- C₄H₁₄Br₂N₂Ag (No. 14): ML-r2SCAN+rVV10 m_e* 0.8 m0
- ScS₂H (No. 166): ML-r2SCAN+U m_e* 0.9 m0
- Rb₂KNi₂F₇ (No. 139): ML-r2SCAN+U m_e* 5 m0
- In2Sb3BrO8 (Cmcm): ML-r2SCAN+rVV10 m_e* 0.5 m0
- Ca₇Sc₂O₁₀ (No. 12): ML-r²SCAN m_e* 0.9 m0
- NaPuWO₄(SO₄) (No. 82): ML-r²SCAN m_e* 6 m0
- HgSrZn₂S₄ (No. 121): ML-r2SCAN, without spin-orbit coupling, over all directions m_e* 0.23 m0
- Ho5Nb2S4Br9 (Immm): ML-r2SCAN+rVV10 m_e* 2.1 m0